Estimates, from a fitted model

The ML-estimated atomic volume of Mn3Be2Cu3Sb3F7 takes the value 15.81 Å³. Recall that the ML-estimated volume modulus of Sm3CoO6 is 127 GPa.